W3Rh on amorphous Al2O3 with 2 O/nm² between them | ML-r2SCAN (remark: a learned potential made the glass; this method failed a lab check) | effective work function of the metal on the dielectric 4.41 eV
Os₃Sr/a-HfO₂ | ML-r2SCAN (remark: a learned potential made the glass; this method failed a lab check) | effective work function of the metal on the dielectric 3.36 eV